Formula & Space group & System & Method & Remark & Result \\
\hline
Y$_{3}$PdSc$_{3}$Si$_{2}$ & P-62m & - & ML-DFT (r2SCAN) & - & bulk modulus 78 GPa \\
Hf$_{4}$Zr$_{2}$Nb$_{3}$Se$_{18}$ & Aem2 & - & ML-r²SCAN+rVV10 & - & shear modulus 21.7 GPa \\
La$_{2}$PbAu & Pbam & - & ML-DFT (r2SCAN) & - & shear modulus 21.9 GPa \\
Ba$_{3}$MgPtO$_{6}$ & R-3c & Va$_{\mathrm{Pt}}$ defect, Δμ at the growth limit of lowest defect ΔH$_{f}$ & ML-r²SCAN with HSE06 band edges & further charges may be stable & formation energy with Fermi level in mid gap 1.18 eV \\
glassy Ge$_{0.48}$Te$_{0.39}$Al$_{0.13}$O$_{1.935}$ & - & - & ML-DFT (r2SCAN) & a learned potential made the glass & static dielectric constant 10.7 \\
Hg$_{2}$HfS$_{2}$ & P-3 & - & ML-r²SCAN, quasi-harmonic to first order & - & mean linear thermal expansion at 300 K by r2SCAN 19.3 10⁻⁶/K \\
amorphous Si83Ti10Al7 oxide & - & - & ML-DFT (r2SCAN) & a learned potential made the glass & formation energy -2.95 eV/atom \\
MoRaO3 & P1 & (011) surface & ML-r²SCAN+U & - & surface energy 0.96 J/m2 \\
I-43d Cu$_{15}$Si$_{4}$(100) on top of Pa-3 PtAs$_{2}$(100) & - & - & ML-r²SCAN+rVV10 with HSE06 band edges & this method failed a lab check & electron barrier 0.28 eV \\
Pca2$_{1}$ CoAsS(120)/Cc Cu$_{2}$GeSe$_{3}$(010) heterojunction & - & - & ML-r²SCAN+rVV10 with HSE06 band edges & - & valence offset (film less substrate) -0.63 eV \\
Sr$_{23}$SnSi$_{8}$O$_{40}$(110) slab & P4 & from the bulk band edges & ML-hybrid DFT (HSE06) & - & ionization energy 4.22 eV \\
bcc W & - & single niobium impurity atom & ML-DFT (r2SCAN) & - & heat of solution from its element -0.31 eV \\
glassy scandium calcium lanthanum boron oxynitride (Ca/(Sc+Ca+La+B) = 0.2, La/(Sc+Ca+La+B) = 0.18, B/(Sc+Ca+La+B) = 0.07, N/(N+O) = 0.28) & - & - & ML-r²SCAN+rVV10 & a learned potential made the glass & Young's modulus 102 GPa \\
Si$_{2}$Ni$_{22}$Sb$_{2}$P$_{5}$ & P4$_{2}$/mmc & - & ML-DFT (r2SCAN) & - & energy of formation -0.37 eV/atom \\
In$_{3}$AgC$_{3}$Se$_{2}$O$_{15}$ & P1 & - & ML-r²SCAN+rVV10 & - & mean lattice thermal conductivity with one isotope of each element at 300 K by the Boltzmann equation in r2SCAN 1.28 W/(m K) \\
MgWO$_{4}$ & I4$_{1}$/a & Va$_{\mathrm{O}}$ defect & ML-hybrid DFT (HSE06) & further charges may be stable & transition level above valence band (+1/0) 3.80 eV \\